Surrogate-model predictions

At the ML-predicted HSE06 level, tellurium on the germanium site paired with substitutional tellurium on the germanium sublattice in diamond-cubic Ge in Fd-3m shows a binding energy of the neutral pair of -0.13 eV.
At the ML-predicted HSE06 level, the Sn_Si-H_i complex in 4H-SiC shows a pair binding energy for a Fermi level at mid-gap of 0.21 eV.
At the surrogate HSE06 level, the first-neighbour pair formed by the V_La defect and O at an interstitial site in rhombohedral LaAlO3 in R-3c shows a binding energy (positive if they attract) (Fermi level at mid-gap) of 0.69 eV.
According to ML-HSE06, a vacancy of O next to interstitial F in alpha-quartz SiO2 in P3221 has an energy released by the reaction v_O(+2) + F_i(-1) → v_O–F_i(+1) of 4.79 eV.